Surrogate-model predictions

Q: What does surrogate r2SCAN give for migration of the Mg interstitial in SiC [No. 186] (4H, q=0)?
A: The migration barrier is 2.02 eV.